{"formula": "triclinic C12H14Cl2N2OS", "sg": "P-1, No. 2", "xc": "ML-r2SCAN and HSE06", "static dielectric constant ε0": 3.98}